## hexagonal CdSe(0001)B grown on antiperovskite Sr3BiN(110)
ML-r²SCAN+rVV10 with HSE06 band edges results
valence band step from Sr3BiN to CdSe: -1.73 eV

## cubic CsF(100) grown on orthorhombic BeSiN2(010)
ML-r²SCAN+rVV10 with HSE06 band edges results
valence band step from BeSiN2 to CsF: -2.72 eV

## monoclinic HfSe3(001) grown on cubic CsHgF3(100), coincidence cell 2
ML-r²SCAN+rVV10 with HSE06 band edges results
valence band step from CsHgF3 to HfSe3: 0.41 eV

## cubic CsPbBr3(100) grown on cubic K2Pt(110), coincidence cell 2
ML-r²SCAN+rVV10 with HSE06 band edges results
valence band step from K2Pt to CsPbBr3: -0.05 eV

## R-3c PrAlO3(11-20) on R-3m Sr2NI(10-11)
ML-r²SCAN+rVV10 with HSE06 band edges results
remark: 4f levels left out
valence band step from Sr2NI to PrAlO3: -3.22 eV

## cubic ZnS(110) grown on tetragonal Sr4As2O(001)
ML-r²SCAN+rVV10 with HSE06 band edges results
valence band step from Sr4As2O to ZnS: -1.47 eV

## trigonal CaMg2Bi2(0001) grown on cubic Si(100)
ML-r²SCAN+rVV10 with HSE06 band edges results
valence band step from Si to CaMg2Bi2: 0.61 eV

## cubic Na2S(111) grown on monoclinic LaNbO4(110), coincidence cell 2
ML-r²SCAN+rVV10 with HSE06 band edges results
valence band step from LaNbO4 to Na2S: 1.36 eV

## cubic BAs(111)A grown on NaCl-type NaH(100)
ML-r²SCAN+rVV10 with HSE06 band edges results
valence band step from NaH to BAs: 2.77 eV

## cubic NaBr(110) grown on cubic Rb2SnCl6(110)
ML-r²SCAN+rVV10 with HSE06 band edges results
valence band step from Rb2SnCl6 to NaBr: 1.26 eV

## P31c Si3N4(10-10) on P41212 SiO2(001)
ML-r²SCAN+rVV10 with HSE06 band edges results
valence band step from SiO2 to Si3N4: 2.31 eV

## trigonal CaMg2Sb2(0001) grown on cubic ZrO2(111)
ML-r²SCAN+rVV10 with HSE06 band edges results
valence band step from ZrO2 to CaMg2Sb2: 4.38 eV

## hexagonal Sr3GaN3(0001) grown on trigonal ZrSe2(0001)
ML-r²SCAN+rVV10 with HSE06 band edges results
valence band step from ZrSe2 to Sr3GaN3: 0.16 eV

## cubic RbHgF3(100) grown on cubic Y2Ti2O7(110)
ML-r²SCAN+rVV10 with HSE06 band edges results
valence band step from Y2Ti2O7 to RbHgF3: -0.06 eV

## P41212 TeO2(101) on P3221 SiO2(10-10)
ML-r²SCAN+rVV10 with HSE06 band edges results
valence band step from SiO2 to TeO2: 1.69 eV

## tetragonal KN3(100) grown on trigonal SnS2(0001)
ML-r²SCAN+rVV10 with HSE06 band edges results
valence band step from SnS2 to KN3: 1.04 eV